Q: What does ML-r2SCAN give for Ag2AuY3 (P4/mmm)?
A: The shear modulus G is 31.6 GPa.

Task: estimate the ML-r2SCAN with HSE06 band edges result for PtSn2 on a ZnO (0001) substrate (remark: this method failed a lab check).
Answer: n-type Schottky barrier -0.24 eV

Task: estimate the ML-r2SCAN result for Ti3Al on a-HfSiO4 (remark: a learned potential made the glass).
Answer: ideal work of separation with unrelaxed surfaces 2.46 J/m²

Task: estimate the ML-RPBE result for a (110)-oriented HfReTi2 surface (Fm-3m).
Answer: energy of hydrogen adsorption with the revised Perdew–Burke–Ernzerhof (RPBE) functional -0.95 eV

Q: What does ML-r2SCAN give for Hf2Zr (Cmcm)?
A: The ħω_p is 3.77 eV.

Task: estimate the ML-HSE06 result for an Al_Mg center in Er2MgSe4 (Fd-3m) (remark: further charges may be stable; 4f levels left out).
Answer: (0/+) charge transition level above the VBM 2.19 eV

Q: What does ML-r2SCAN+rVV10 give for the GeTe homobilayer (remark: this method failed a lab check)?
A: The W_sep is 0.343 J/m².

Task: estimate the ML-r2SCAN+U result for a (1-10)-oriented BaCoLaNbO6 surface (P1) (from the bulk band edges).
Answer: VBM depth below vacuum 4.92 eV